formula; space group; functional; predicted band gap [eV]
MnS2Se4V2; Cm; ML-r²SCAN; 0.00
Hf3Ti4In2Ir3W6; I-4m2; ML-r²SCAN; 0.00
Ge4HfZr4; P-4m2; ML-r2SCAN+rVV10; 0.00
CdNa2O4Zn2; C2/m; ML-r²SCAN; 1.29
Al2Mn5Si3; P4mm; ML-r²SCAN; 0.00
Cs8GeSe12Sn3; C2/m; ML-r2SCAN+rVV10; 2.04
MgPd2Ti; Pmmm; ML-r²SCAN; 0.00
Cu2HfKO11Ta3; C2/c; ML-r2SCAN+U; 2.10
Cs3Eu2Ge4K3O14; P6_3/mmc; ML-r²SCAN; 0.56
Al4HfSc2; I4/mmm; ML-r²SCAN; 0.00
Bi7La3; Pma2; ML-r²SCAN; 0.00
Fe12Mo3NaO26; P1; ML-r2SCAN+U; 0.73
Sb4SeY5; I4/mmm; ML-r2SCAN+rVV10; 0.00
Ge2O3; P-4m2; ML-r²SCAN; 3.01
CdAl4O7; C2/c; ML-r²SCAN; 3.81
CaSn4Te5; C2/m; ML-r2SCAN+rVV10; 0.53